Every entry in this file is a machine-learned estimate of what the listed functional would return, not a calculated or measured result. Some random noise has been added.

Note that the ML-predicted r2SCAN+rVV10 work of separation after relaxation for CuAu(101) on tugarinovite-type MoO2(-101) with 9.2e14 atoms/cm² of H between them (remark: this method has passed no lab check, and failed one on pairs that react) is 0.4 J/m².
Within the ML-predicted r2SCAN approximation, the dopant segregation energy (best interface site relative to the semiconductor interior, negative if the interface is preferred) for interstitial Au at the interface of SiGe(110) with an overlayer of HfSi (remark: an idealized interface) takes the value -2.6 eV.
With ML-predicted r2SCAN, the relaxed interfacial work of separation for rhombohedral trifluoride-type AlF3(01-12) coated with Sn(100), with 1/2 ML of F at the boundary (remark: not checked against measurements) is 1.0 J/m².
This section concerns wurtzite GaN containing W on the Ga sublattice and a single Se atom replacing N as nearest neighbours, whose pair binding energy (neutral charge states, negative if unbound) in ML-predicted HSE06 is 0.6 eV.
[ML-predicted r2SCAN+rVV10] The relaxed work of separation (cost per unit area of detaching the film, with the impurity on the more favourable face) for the interface between Na(110) and B-ended aluminium diboride-type ZrB2(0001) containing Al at a dose of 6.4e14 cm^-2 (remark: this method has passed no lab check, and failed one on pairs that react) is 2.00 J/m².
Checked the ML-predicted HSE06 total binding energy (fully separated minus clustered, neutral charge states throughout) for the vacancy-dopant cluster SnBe3V in germanium and got about 3.1 eV.
For CuPd(110) deposited over an amount of Cl equivalent to 0.80 ML on PbF2(111) (fluorite structure) (remark: not checked against measurements), the relaxed interfacial work of separation expected from ML-predicted r2SCAN is about 0.1 J/m2.
With the ML-predicted r2SCAN functional, the segregation energy per atom (most stable interface position minus a position inside the semiconductor) for a single Sn atom replacing Si at the buried interface of Ni3Ge-covered Si(001) (remark: an idealized interface) works out to -0.4 eV.
The dopant segregation energy (positive if the dopant prefers the semiconductor interior to every interface site) obtained with ML-predicted r2SCAN for an interstitial Fe atom at the interface that Ge(001) forms with VSi2 (CrSi2 type) (remark: an idealized interface) is -3.65 eV.
For rhombohedral oxyfluoride-type YOF(0001) covered first with H at an areal density of 8.1 nm^-2 and then with Pt(111) (remark: this method failed a lab check: a work of adhesion's change between two substrates), we find the ML-predicted r2SCAN+rVV10 work of separation (relaxed separated slabs minus the joined interface, per unit area, with the impurity on its preferred side) to be 0.3 J/m².
The short answer is that the ML-predicted r2SCAN segregation energy per atom (most stable interface position minus a position inside the semiconductor) for LaCu2 on Ge(110) with an interstitial Hf atom at the interface (remark: an idealized interface) is -3.0 eV.
